Task: estimate the ML-r2SCAN result for Mn4CoGe (space group Cmmm).
Answer: estimated bandgap energy 0.00 eV

Task: estimate the ML-r2SCAN result for Al<sub>3</sub>VFe<sub>9</sub>Rh (space group P-6m2, No. 187).
Answer: estimated bandgap energy 0.00 eV

Task: estimate the ML-r2SCAN+U result for NaV(SbO<sub>4</sub>)H (space group Pna2<sub>1</sub>, No. 33).
Answer: estimated bandgap energy 1.93 eV

Q: What does ML-r2SCAN give for Ca<sub>8</sub>MgAg<sub>16</sub>Sb<sub>4</sub>Pd<sub>5</sub> (space group P-4m2, No. 115)?
A: The estimated bandgap energy is 0.00 eV.

Task: estimate the ML-r2SCAN result for Y<sub>2</sub>Si<sub>3</sub>O<sub>9</sub> (space group Cm, No. 8).
Answer: estimated bandgap energy 5.34 eV

Q: What does ML-r2SCAN+rVV10 give for Ca<sub>3</sub>GaPd (space group C2/m, No. 12)?
A: The estimated bandgap energy is 0.00 eV.

Q: What does ML-r2SCAN give for FeYCl6 (space group R-3)?
A: The estimated bandgap energy is 1.57 eV.

Task: estimate the ML-r2SCANh result for AgScSe<sub>2</sub> (space group R-3m, No. 166).
Answer: estimated bandgap energy 1.77 eV